Surrogate-model predictions

ML-predicted r²SCAN+rVV10 run on tetragonal MgSiAs₂(101) grown on cubic CsF(110) finished: interface separation energy = 0.86 J/m^2